Machine-learning estimates, not calculations

crystal  space group  case  functional  migration barrier [eV]
SiC  F-43m  P migration by the interstitial mechanism, 3C, charge +3  estimated r2SCAN  2.43